Output of a DFT surrogate for materials that may not exist.

Calculations on a (010) slab of scandium gallium oxide ScGaO3 (Cmc2_1) with ML-r²SCAN+rVV10 yield a valence band maximum below the vacuum level of 7.7 eV.
With ML-r2SCAN meta-GGA, we obtain for AlGaSb2 (001) contacted by TaN an interface energy of -0.5 J m-2.
With ML-r²SCAN+rVV10, we obtain for amorphous B63N30C7 at 3.236 g/cm³ (remark: a learned potential made the glass) an E of 639 GPa.
With ML-r2SCAN meta-GGA, we obtain for (In,Sr)Ox-inserted amorphous SiO2/HfO2 (inserted cations: 50% In, 50% Sr) (remark: a learned potential made the glass; this method failed a lab check; the HfO2 is largely crystalline) a ΔVt of -0.78 V.